Estimates for ideal, clean interfaces

Calculations on TbZn(110) [Pm-3m]/Pt2Ge3(100) [Pnma] with ML-r2SCAN+rVV10 yield a work of separation W_sep of 3.01 J/m2.

Calculations on P63/mmc Ti3Al(20-21) on I-42d CuGaSe2(103) with ML-r2SCAN+rVV10 (remark: this method failed a lab check: work of separation) yield a work of separation W_sep of 2.76 J/m2.

Calculations on Ni3Sn4(100) [C2/m]/Ti2GaN(0001) [P63/mmc] with ML-r2SCAN+rVV10 yield a work of separation W_sep of 3.98 J/m2.

With ML-r2SCAN+rVV10, we obtain for NbAu2(11-20) [P6/mmm]/Al(100) [Fm-3m] a work of separation W_sep of 3.14 J/m2.

With ML-r2SCAN+rVV10, we obtain for Cd(0001) on SrO-ended SrTiO3(001) (cubic perovskite structure) (remark: this method failed a lab check: a work of adhesion's change between two substrates) a work of separation W_sep of 0.59 J/m2.

With ML-r2SCAN+rVV10, we obtain for ZnTe(100) [F-43m]/ScPtSb(110) [F-43m] a work of separation W_sep of 0.85 J/m2.

Calculations on PtCoO2(01-12) [R-3m]/Zn2SnO4(100) [Imma] [spinel (110)] with ML-r2SCAN+rVV10 (remark: this method failed a lab check: work of separation) yield a work of separation W_sep of 1.5 J/m2.

With ML-r2SCAN+rVV10, we obtain for LaCuO3(11-20) [R-3c]/Ta2C(0001) [P-3m1] a work of separation W_sep of 5.87 J/m2.

With ML-r2SCAN+rVV10, we obtain for RuAl(110) [Pm-3m]/TiB2(10-12) [P6/mmm] a work of separation W_sep of 4.29 J/m2.

With ML-r2SCAN+rVV10, we obtain for TmAu(110) [Pm-3m]/Fe2B(001) [I4/mcm] a work of separation W_sep of 3.3 J/m2.

With ML-r2SCAN+rVV10, we obtain for LaSn3(110) [Pm-3m]/PbZrO3(100) [Pbam] (remark: this method failed a lab check: work of separation) a work of separation W_sep of 0.81 J/m2.

With ML-r2SCAN+rVV10, we obtain for BN(110) [F-43m]/RbCl(100) [Fm-3m] a work of separation W_sep of 0.29 J/m2.